* CuFeGaO4 (Imma): ML-r²SCAN+U energy separation to the next conduction band of the same spin 0.02 eV